Estimated by a model fitted to DFT

The Ga_Si-Cr_C complex in 4H-carborundum was studied in ML-predicted HSE06 hybrid DFT (remark: shallow levels aren't counted), where its donor ionization energy (+/0) equals 1.52 eV.
Within estimated HSE06 hybrid DFT, Sb on Ge's site next to interstitial Li in diamond-cubic Ge in Fd-3m is found to have a binding energy of the complex (positive means attraction) for Sb_Ge^+ + Li_i^+ + 2 e⁻ -> (Sb_Ge-Li_i)^0 of -0.08 eV.
Within estimated HSE06 hybrid DFT, the F_i-N_O complex in rutile (titanium(IV) oxide) is found to have a binding energy of the complex (positive means attraction) for N_O^5+ + F_i^- -> (N_O-F_i)^4+ of 0.98 eV.
Within ML-predicted HSE06 hybrid DFT, the O_i-As_Ga complex in beta-gallium sesquioxide (remark: shallow levels aren't counted) is found to have an E(2+/0) - E_VBM of 2.07 eV.
Within ML-estimated HSE06 hybrid DFT, Pd migration by the interstitial mechanism in Si in Fd-3m (diamond-cubic, charge +1) is found to have a migration barrier of 0.31 eV.
The W_Al-Be_La complex in rhombohedral lanthanum aluminium oxide in R-3c was studied in ML-HSE06 hybrid DFT, where its binding energy of the complex (positive means attraction) for EF at midgap equals 1.18 eV.
Within estimated HSE06 hybrid DFT, As on Hf's site next to interstitial Cu in monoclinic HfO2 in P21/c (remark: shallow levels aren't counted) is found to have an E(2+/0) - E_VBM of 2.93 eV.
Within ML-HSE06 hybrid DFT, the Fe_i-Hf_Si complex in β-trisilicon tetranitride is found to have a binding energy of the complex (positive means attraction) for Hf_Si^0 + Fe_i^2+ -> (Hf_Si-Fe_i)^2+ of 0.46 eV.
The H_i-Sc_C complex in cubic diamond (carbon) was studied in ML-HSE06 hybrid DFT (remark: shallow levels aren't counted), where its E(+/0) - E_VBM equals 0.72 eV.
Within estimated HSE06 hybrid DFT, the O_Se-Ga_Se complex in zinc blende ZnSe in F-43m is found to have a binding energy of the complex (positive means attraction) for Ga_Se^+ + O_Se^0 -> (Ga_Se-O_Se)^+ of 0.37 eV.
Within ML-predicted HSE06 hybrid DFT, the Co_i-Fe_La complex in hexagonal lanthanum sesquioxide in P-3m1 (remark: shallow levels aren't counted) is found to have an E_CBM - E(-/2-) of 0.77 eV.
Within ML-predicted HSE06 hybrid DFT, the Fe_i-Re_Mo complex in molybdenite (moly disulfide) in P63/mmc is found to have a binding energy of the complex (positive means attraction) for neutral pair from neutral constituents of 0.23 eV.